Surrogate-model predictions

{"formula": "silicon carbide (SiC)", "sg": "P63mc", "case": "vacancy-mediated vanadium diffusion on the C sublattice, 4H, -1 charge state", "xc": "ML-HSE", "migration barrier [eV]": 4.15}